Compound	Symmetry	Case	Functional	Remark	Result
Y3ONS2	C2/m	phosphorus dopant on a sulfur site (P_S)	ML-DFT-HSE06	further charges may be stable	transition level above valence band (0/-1) 1.24 eV
W2SiAs	I4/mmm	-	ML-DFT-r2SCAN	-	plasma frequency 5.36 eV